Hf5NbZn4 in P4/mmm
functional: ML-r2SCAN meta-GGA
volumetric mass density: 11.3 g/cm3

Ta3Cu2S5Cl9 in P21/c, #14
functional: ML-r2SCAN+rVV10
gap to the next-higher conduction band: 0.00 eV

cubic YSe(100) on a cubic TmAu(100) substrate
functional: ML-r2SCAN+rVV10
smallest cross-interface atomic separation: 2.82 Å

SrSi2B2O8 in Pnma, #62
functional: ML-r2SCAN meta-GGA
Fröhlich α (holes): 11.5